a-Hf21.5Pb15.4Zr1.5O61.5 / ML-r2SCAN+rVV10 (remark: a learned potential made the glass) / Young's modulus 72 GPa
amorphous Sb46As12In4S38 / ML-r2SCAN+rVV10 (remark: a learned potential made the glass) / Young's modulus 27.1 GPa